ML estimates for possibly hypothetical materials (not first-principles results).

With ML-r2SCAN with HSE06 band edges, we obtain for In on β-Ga2O3(001) (remark: this method failed a lab check) a Schottky barrier to the conduction band of 0.9 eV.

With ML-r2SCAN with HSE06 band edges, we obtain for Zr2Pd on BP(001) (remark: this method failed a lab check) a Schottky barrier to the conduction band of 0.8 eV.

Calculations on SiGe(001) contacted by CoGa3 with ML-r2SCAN with HSE06 band edges (remark: this method failed a lab check) yield a Schottky barrier to the conduction band of 0.7 eV.

Calculations on Ti3Cu4 on GaSb(001) with ML-r2SCAN with HSE06 band edges (remark: this method failed a lab check) yield a Schottky barrier to the conduction band of 0.3 eV.

Calculations on diamond(110) contacted by PtCoO2 with ML-r2SCAN with HSE06 band edges (remark: this method failed a lab check) yield a Schottky barrier to the conduction band of 3.5 eV.

With ML-r2SCAN with HSE06 band edges, we obtain for O-terminated diamond(001) contacted by ScNi2 (remark: this method failed a lab check) a Schottky barrier to the conduction band of 3.7 eV.

With ML-r2SCAN with HSE06 band edges, we obtain for F-terminated diamond(110) contacted by Y3Ge5 (remark: this method failed a lab check) a Schottky barrier to the conduction band of 0.9 eV.

With ML-r2SCAN with HSE06 band edges, we obtain for GaN(10-10) contacted by Cd (remark: this method failed a lab check) a Schottky barrier to the conduction band of 1.2 eV.